Estimates, from a fitted model

Columns: ML-estimated second-order elastic constant C11 [GPa]; ML-estimated atomic volume [Å³]; ML-estimated Young's modulus E [GPa]
TlCaF3 is 94 17.3 62
ScSi4Cd [F-43m, #216] is 156 18.3 133
VAlO4 is 253 11.5 179
SeF6 is 8.9 14.8 10.6
NdPd2B2N is 268 12.8 189
CuBiClO2 is 131 16.5 69
F is 6.3 15.2 8.9
Ag6InRbSe2S3 is 61 23 37.3